{"formula": "amorphous Si65Pb25Ge10 oxide", "xc": "ML-r2SCAN with HSE06's shift", "remark": "a learned potential made the glass; this method failed a lab check", "estimated optical gap E_opt from Tauc extrapolation [eV]": 4.73}
{"formula": "glassy Al0.54Si0.4La0.06O1.7", "xc": "ML-r2SCAN with HSE06's shift", "remark": "a learned potential made the glass; this method failed a lab check", "estimated optical gap E_opt from Tauc extrapolation [eV]": 6.58}
{"formula": "glassy HfZrOxNy (Hf:Zr = 53:47, O:N = 89:11)", "xc": "ML-r2SCAN with HSE06's shift", "remark": "a learned potential made the glass; this method failed a lab check", "estimated optical gap E_opt from Tauc extrapolation [eV]": 4.06}
{"formula": "amorphous Hf48Al40Y12 oxide", "xc": "ML-r2SCAN with HSE06's shift", "remark": "a learned potential made the glass; this method failed a lab check", "estimated optical gap E_opt from Tauc extrapolation [eV]": 5.71}